Crystal & Space group & System & Functional & Result \\
\hline
Na$_{2}$GeS$_{3}$ & P-1, #2 & - & ML-r²SCAN+rVV10 and r²SCAN & m$_{pol}$ (holes) 3.8 m0 \\
LaMg$_{5}$Ir$_{2}$ & Immm, #71 & - & ML-r²SCAN & ratio of absorption cross-section to particle volume for a small sphere suspended in water at wavelengths of 400 to 700 nm 20.3 μm²/μm³ \\
Pd4Cr4Sc & I4/mmm & - & ML-r²SCAN & interband part of Im ε(ω) at a photon energy of 3 eV 17.2 \\
BaTaFe & P4/nmm, #129 & - & ML-r²SCAN & crystal binding energy relative to isolated atoms 4.62 eV/atom \\
As$_{2}$O$_{5}$ (arsenic(V) oxide) & P2$_{1}$2$_{1}$2$_{1}$, #19 & - & ML-r²SCAN & hydrostatic piezoelectric strain coefficient (magnitude) 0.00 pC/N \\
Er$_{2}$Mn$_{2}$O$_{7}$ pyrochlore & - & - & ML-r²SCAN+U & mean vibrational frequency 378 cm⁻¹ \\
NaBC$_{6}$H$_{3}$F$_{5}$ & P3, #143 & (10-11)-oriented surface, from the bulk band edges & ML-HSE06 & electron affinity (EA) 2.24 eV \\
Cu$_{2}$O(MoO$_{4}$) & C2/m, #12 & - & ML-r²SCAN shifted to the HSE06 gap & ideal PCE at 0.5 μm absorber thickness (direct transitions only) 2.2 % \\